# Predictions of a model fitted to DFT for possibly hypothetical materials (not first-principles results)

[ML-r²SCAN+rVV10] lanthanum zirconate (110) covered by CuBSe2(101) (remark: this method failed a lab check): W_sep = 0.8 J m-2
[ML-r²SCAN+rVV10] NiFe(100) [P213] covered by Mn2Au(001) (remark: this method failed a lab check): W_sep = 3.8 J m-2
[ML-r²SCAN+rVV10] palladium diselenide (001) covered by potassium hydride (100) (remark: this method failed a lab check): W_sep = 0.3 J m-2
[ML-r²SCAN+rVV10] tungsten monoboride (001) covered by SrSi6N8(100), lattice match 2 (remark: this method failed a lab check): W_sep = 2.6 J m-2
[ML-r²SCAN+rVV10] iron disulfide (100) covered by ditungsten carbide (010) (remark: this method failed a lab check): W_sep = 3.2 J m-2
[ML-r²SCAN+rVV10] boron arsenate (100) covered by triclinic HZO(110) [baddeleyite (110)] (remark: this method failed a lab check): W_sep = 0.9 J m-2
[ML-r²SCAN+rVV10] LaAsTe(001) covered by YPt3(100) (remark: this method failed a lab check): W_sep = 2.5 J m-2
[ML-r²SCAN+rVV10] strontium metaniobate (010) covered by scandium(III) selenide (001) (remark: this method failed a lab check): W_sep = 1.0 J m-2
[ML-r²SCAN+rVV10] Ti5Te4(110) covered by platinum(100) (remark: this method failed a lab check): W_sep = 2.7 J m-2
[ML-r²SCAN+rVV10] aluminum arsenide (110) covered by Co2MnSi(110) (remark: this method failed a lab check): W_sep = 2.2 J m-2
[ML-r²SCAN+rVV10] cuprous oxide (111) covered by Th2N2Te(101) (remark: this method failed a lab check): W_sep = 1.6 J m-2
[ML-r²SCAN+rVV10] InGaAs2(112) [zincblende (110)] covered by holmium arsenide (100) (remark: this method failed a lab check): W_sep = 0.7 J m-2
[ML-r²SCAN+rVV10] tantalum disulfide (0001) covered by tetrapalladium sulfide (001) (remark: this method failed a lab check): W_sep = 2.0 J m-2
[ML-r²SCAN+rVV10] Im-3m W(111) on Pnma LaCrO3(100) (remark: this method failed a lab check): W_sep = 2.5 J m-2
[ML-r²SCAN+rVV10] magnesium germanium arsenide (001) covered by SrMg2Sb2(0001) (remark: this method failed a lab check): W_sep = 1.0 J m-2
[ML-r²SCAN+rVV10] holmium monotelluride (100) covered by niobium diantimonide (10-1) (remark: this method failed a lab check): W_sep = 1.1 J m-2
[ML-r²SCAN+rVV10] copper monotelluride (001) covered by copper disulfide (110) (remark: this method failed a lab check): W_sep = 0.3 J m-2
[ML-r²SCAN+rVV10] copper scandium oxide (11-20) covered by body-centered cubic tungsten(110) (remark: this method failed a lab check): W_sep = 2.0 J m-2
[ML-r²SCAN+rVV10] AlInP2(001) [zincblende (100)] covered by yttrium fluorosulfide (0001) (remark: this method failed a lab check): W_sep = 0.8 J m-2
[ML-r²SCAN+rVV10] P6/mmm YSi2(10-10) on P63/mmc Cr2AlC(0001) (remark: this method failed a lab check): W_sep = 4.3 J m-2
[ML-r²SCAN+rVV10] lead telluride (100) covered by PtCoO2(01-12) (remark: this method failed a lab check): W_sep = 0.9 J m-2
[ML-r²SCAN+rVV10] gallium arsenide (110) covered by MgAu(110) (remark: this method failed a lab check): W_sep = 1.2 J m-2
[ML-r²SCAN+rVV10] ruthenium diphosphide (101) covered by dimolybdenum carbide (111) (remark: this method failed a lab check): W_sep = 4.0 J m-2
[ML-r²SCAN+rVV10] cadmium telluride (100) covered by hafnium(10-10), lattice match 2 (remark: this method failed a lab check): W_sep = 2.2 J m-2